Surrogate-model predictions

formula; symmetry; system; method; remark; result
GaP; F-43m; interstitial Mn in charge state +1, zinc-blende; estimated HSE06; -; rate-limiting migration barrier 0.55 eV
monoclinic ZrO2; -; Li replacing a Zr atom next to substitutional Si on the Zr sublattice; estimated HSE06; -; neutral complex dissociation energy 1.12 eV
Si; Fd-3m; Co hopping via vacancies, diamond-cubic, on Si's site, paired with a vacancy of Si, charge +2; ML-predicted r2SCAN; -; migration barrier 1.45 eV
wurtzite ZnO; -; substitutional Ba on the Zn site directly beside an interstitial Cu atom; surrogate HSE06; -; neutral-state association energy 0.15 eV
θ-Al2O3; -; Fe_int [0]; surrogate r2SCAN; -; activation energy for migration 0.28 eV
ZnTe; F-43m; Cl on Te's site next to Ti on Zn's site; ML-predicted HSE06; -; stabilization energy of the pair in Cl_Te(+1) + Ti_Zn(+1) → Cl_Te–Ti_Zn(+2) -0.01 eV
monoclinic HfO2; -; nearest-neighbour configuration of the Cd_Hf substitutional defect and Ta at a site normally held by Hf; estimated HSE06; shallow levels aren't counted; transition level above valence band (0/-1) 0.93 eV
rutile GeO2; -; Be_Ge substitution next to a Sb_Ge substitution; ML-HSE06; -; binding energy (positive if they attract) (Be_Ge(-2) + Sb_Ge(+1) → Be_Ge–Sb_Ge(-1)) 1.04 eV
SiO2; -; interstitial Cu [0], α-quartz; estimated r2SCAN; -; diffusion barrier 0.14 eV
SiC; -; I substituting Si and migrating via a Si vacancy carrying total charge -1, 3C; ML-r2SCAN; -; rate-limiting migration barrier 4.61 eV
wurtzite BeO; P63mc; vacancy on the O sublattice and Te occupying one O site side by side; surrogate HSE06; shallow levels aren't counted; +2/+1 charge-state transition energy above the VBM 4.3 eV
β-Ga2O3; -; interstitially diffusing Al in the +1 charge state; ML-predicted r2SCAN; -; migration energy 1.22 eV
bixbyite In2O3; -; Se on interstitial sites in the 0 charge state; ML-r2SCAN; -; migration barrier 1.25 eV
zinc-blende InP; -; complex of Nb at a site normally held by In and W occupying one In site at nearest-neighbour separation; surrogate HSE06; shallow levels aren't counted; +2/+1 ionization level above the VBM 0.78 eV
wurtzite GaN; -; Cu on Ga's site next to interstitial F; ML-estimated HSE06; -; binding energy in the neutral charge state 1.37 eV
ZrSiO4; I41/amd; Lu_Zr-Y_Zr pair; surrogate HSE06; shallow levels aren't counted; transition level for +1/0 relative to the VBM 0.1 eV
Si2N2O; -; interstitial Fe in charge state +1, orthorhombic; ML-predicted r2SCAN; -; diffusion barrier 0.46 eV
litharge-type SnO; -; interstitially diffusing Ti carrying total charge +3; ML-predicted HSE06; -; hopping barrier for long-range diffusion 1.01 eV
zinc-blende BAs; -; P at an As site next to a vacant As site; ML-HSE06; -; binding energy (Fermi level at the valence band's top) 0.1 eV
cubic Sc2O3; Ia-3; Mg on Sc's site next to interstitial Cr; ML-predicted HSE06; -; binding energy (positive if they attract) (Mg_Sc(-1) + Cr_i(+2) → Mg_Sc–Cr_i(+1)) 1.07 eV
rhombohedral LaAlO3; R-3c; Cl_i defect next to Mg occupying one La site; ML-HSE06; -; fixed-charge binding energy for Mg_La(0) + Cl_i(+1) → Mg_La–Cl_i(+1) 1.42 eV
GaSb; F-43m; interstitial sulfur diffusion, zinc-blende, charge +2; estimated r2SCAN; -; hopping barrier for long-range diffusion 0.97 eV
fluorite CeO2; -; Hf in place of one Ce atom paired with Sc in place of one Ce atom; ML-HSE06; -; stabilization energy of the pair in Hf_Ce(0) + Sc_Ce(+1) → Hf_Ce–Sc_Ce(+1) 0.49 eV
hafnon, HfSiO4; -; Mn atom at an interstitial site [+1]; ML-estimated r2SCAN; -; long-range migration barrier 0.68 eV
crystalline InGaZnO4, with Ga and Zn ordered in rows; -; S in place of one O atom next to a missing O atom; ML-HSE06; shallow levels aren't counted; transition level for +2/0 relative to the VBM 2.64 eV
fluorite CaF2; -; Na_Ca-Sc_Ca pair; surrogate HSE06; -; binding energy (positive if they attract) (Na_Ca(-1) + Sc_Ca(0) → Na_Ca–Sc_Ca(-1)) 0.08 eV
diamond; -; F interstitial beside B substituting for C; ML-HSE06; -; binding energy (attraction positive) for B_C(-1) + F_i(-1) + h⁺ → B_C–F_i(-1) 0.28 eV
rock-salt MgO; -; nearest-neighbor pair of Zn on the Mg site and a Ca_Mg substitution; estimated HSE06; -; binding energy associated with Ca_Mg(0) + Zn_Mg(+2) → Ca_Mg–Zn_Mg(+2) 0.07 eV
zinc-blende CdTe; F-43m; extra Cr atom between lattice sites with an interstitial Cl atom as its nearest neighbour; ML-predicted HSE06; -; energy lowering upon pairing, Cl_i(+1) + Cr_i(+1) → Cl_i–Cr_i(+2) 0.18 eV
tungstenite (WS2); P63/mmc; nearest-neighbor pair of an oxygen atom at an interstitial site and a titanium atom occupying a tungsten site; ML-HSE06; -; equilibrium binding energy at the conduction band's bottom -0.38 eV
zinc-blende SiGe; F-43m; Si at a site normally held by Ge immediately neighbouring an extra Cr atom between lattice sites, an ordered alloy; surrogate HSE06; -; binding energy (positive if they attract) (Si_Ge(0) + Cr_i(+2) → Si_Ge–Cr_i(+2)) 0.4 eV
wurtzite AlN; P63mc; single Zr atom replacing Al as a nearest neighbour of Ta substituting for Al; ML-predicted HSE06; shallow levels aren't counted; ε(+2/+1) above the valence band maximum 3.37 eV